Within ML-r2SCAN+rVV10, K3YSc2Se6 (C2/m) (remark: without LO-TO splitting) is found to have a highest-frequency Γ mode without LO–TO splitting of 255 cm⁻¹. Within ML-r²SCAN, scandium niobium sulfide (ScNbS4) (P2/c, monoclinic) (remark: without LO-TO splitting) is found to have a highest-frequency Γ mode without LO–TO splitting of 400 cm⁻¹.